Estimated by a model fitted to DFT

We ran ML-predicted HSE06 on a nearest-neighbor pair of interstitial Na and substitutional Mg on the Si sublattice in α-quartz SiO2 and found that its binding energy (positive if they attract) (Mg_Si(0) + Na_i(+1) → Mg_Si–Na_i(+1)) is 0.99 eV.
We ran ML-predicted HSE06 on a complex of In replacing an Al atom and a Ni interstitial in θ-Al2O3 and found that its binding energy of the complex formed via In_Al(0) + Ni_i(0) → In_Al–Ni_i(0) is 0.31 eV.
We ran ML-estimated HSE06 on Mg on Be's site next to Y on Be's site in wurtzite BeO and found that its defect-pair binding energy for Mg_Be(+1) + Y_Be(+1) → Mg_Be–Y_Be(+2) is -0.1 eV.
We ran ML-predicted HSE06 on Na on the Hf sublattice with one Ti atom in place of a host Hf atom as its nearest neighbour in monoclinic HfO2 and found that its binding energy for all-neutral constituents is 0.48 eV.
When Ge at a site normally held by Hf as a nearest neighbour of a vacancy on the Zr sublattice in HfZrO4 (Pc) (an ordered alloy) is calculated with ML-predicted HSE06 (remark: shallow levels aren't counted), the ε(-2/-4) − E_V is 1.91 eV.
When Sn on Ga's site next to interstitial O in zinc-blende GaAs is calculated with surrogate HSE06, the pair binding energy (Sn_Ga(+1) + O_i(0) → Sn_Ga–O_i(+1)) is 0 eV.
We ran ML-predicted HSE06 on substitutional Ga on the Si site and As at a site normally held by C on neighbouring sites in 4H-SiC (P63mc) and found that its defect-pair binding energy for As_C(+1) + Ga_Si(0) → As_C–Ga_Si(+1) is 0.34 eV.
We ran ML-estimated HSE06 on a single Pd atom replacing Si next to the Cl interstitial in Si-I and found that its stabilization energy of the pair in Pd_Si(0) + Cl_i(+1) → Pd_Si–Cl_i(+1) is 0.98 eV.
When Cl_O + V_O complex carrying total charge +1 in bixbyite Y2O3 is calculated with surrogate HSE06, the kinetic barrier to long-range diffusion is 2.79 eV.
When C substituting for O adjacent to Mg occupying one Si site in zircon, ZrSiO4 is calculated with ML-predicted HSE06 (remark: shallow levels aren't counted), the E(-2/-4) − E_VBM is 4.83 eV.
We ran ML-HSE06 on the 0 state of interstitially diffusing W in Ga2O3 (β-phase) and found that its rate-limiting migration barrier is 1.29 eV.
When the nitrogen vacancy beside a chlorine atom occupying a nitrogen site in wurtzite AlN is calculated with ML-predicted HSE06 (remark: shallow levels aren't counted), the ε(+3/+2) referenced to the valence band edge is 2.91 eV.
We ran ML-predicted HSE06 on one Mo atom in place of a host Zn atom paired with Be substituting for Zn at nearest-neighbour distance in wurtzite ZnO (remark: shallow levels aren't counted) and found that its E(+3/+2) − E_VBM is 0.86 eV.
When a Be dopant on a Ga site neighboring the vanadium interstitial in wurtzite gallium mononitride (P63mc) is calculated with ML-estimated DFT-HSE06, the binding energy (positive if they attract) (Be_Ga(-1) + vanadium_i(+1) → Be_Ga–vanadium_i(0)) is 1.48 eV.
When Sn on Ge's site next to interstitial Co in SiGe, ordered as zinc blende (the real alloy is random) is calculated with estimated HSE06 (remark: shallow levels aren't counted), the +1/0 thermodynamic level (from VBM) is 1.05 eV.
When F in place of one O atom paired with Te at an O site in rutile TiO2 is calculated with ML-predicted HSE06, the binding energy of the pair in charge state +7 is 0.01 eV.